| Crystal | Theory | Remark | Result |
|---|---|---|---|
| InAs0.3125P0.6875/AlAs0.5625Sb0.4375 on In0.75Al0.25As(001) | ML-HSE06+SOC | this method failed a lab check | hole barrier from the first layer into the second -0.22 eV |
| P63/mmc BN(0001) on Pnma CuSbS2(001) | ML-r2SCAN+rVV10 with HSE06 band edges | - | valence offset (film less substrate) -1.01 eV |